A fitted model's guesses for real and hypothetical materials (not calculations)

We ran ML-DFT (r2SCAN) on rhombohedral In6Ca9N13 in R3m and found that its cohesive energy is 4.15 eV/atom.
When rhombohedral KHf4Se8 in R-3m is calculated with ML-DFT (r2SCAN), the cohesive energy is 5.15 eV/atom.
We ran ML-DFT (r2SCAN) on monoclinic CaPdGeO5 in C2/c and found that its cohesive energy is 4.75 eV/atom.
We ran ML-DFT (r2SCAN) on MnCr2CoTe2O12 in P42nm and found that its cohesive energy is 4.64 eV/atom.
When Fe3Ag2C in P4132 is calculated with ML-DFT (r2SCAN), the cohesive energy is 4.27 eV/atom.
When tetragonal AgHgInSiP2S2 in P-42_1m is calculated with ML-DFT (r2SCAN), the cohesive energy is 3.24 eV/atom.
When monoclinic LaPd3Ga9 in C2/m is calculated with ML-DFT (r2SCAN), the cohesive energy is 3.69 eV/atom.
When Sc3Ru in P6122 is calculated with ML-DFT (r2SCAN), the cohesive energy is 4.96 eV/atom.
When tetragonal BeO2 in P4_2/mnm is calculated with ML-DFT (r2SCAN), the cohesive energy is 4.97 eV/atom.
We ran ML-r2SCAN+rVV10 on pyrochlore La2Ce2O7 and found that its cohesive energy is 7.18 eV/atom.
When cubic RaGe2Te3Se2 in Fd-3m is calculated with ML-r2SCAN+rVV10, the cohesive energy is 3.52 eV/atom.
We ran ML-DFT (r2SCAN) on rhombohedral Ag2Sb12Pd2Au in R-3m and found that its cohesive energy is 2.91 eV/atom.
When orthorhombic Pt2ZnN2 in Pnnm is calculated with ML-r2SCAN+rVV10, the cohesive energy is 4.58 eV/atom.
When rhombohedral Rb2TlSbH6 in R3 is calculated with ML-DFT (r2SCAN), the cohesive energy is 2.14 eV/atom.
When triclinic Y3Rh2Ge3 in P1 is calculated with ML-DFT (r2SCAN), the cohesive energy is 5.35 eV/atom.
When Hf12In9Ga3Co4Ge8 in P-3 is calculated with ML-DFT (r2SCAN), the cohesive energy is 4.78 eV/atom.